# Machine-learning estimates for materials that may not exist

Crystal & Space group & Case & Theory & Work function φ [eV] \\
\hline
Mg$_{2}$CuHf$_{2}$ & C2/m, monoclinic & (201) surface & ML-r2SCAN & 3.73 \\